Properties predicted by machine learning for possibly hypothetical materials (not simulated directly).

compound; theory; remark; result
β-Al0.75Ga1.25O3/β-Al1.5In0.25Ga0.25O3 on β-Lu2O3(−201); an ML model of a dielectric-dependent hybrid + SOC; this method failed a lab check; conduction band offset ΔEc (positive if lower in β-Al0.75Ga1.25O3) 0.42 eV
Ba0.5Sr0.5Zr0.5Hf0.5O3/KTa0.25Nb0.75O3 on BaZr0.5Sn0.5O3(001); an ML model of a dielectric-dependent hybrid + SOC; this method failed a lab check; conduction band offset ΔEc (positive if lower in Ba0.5Sr0.5Zr0.5Hf0.5O3) -2.42 eV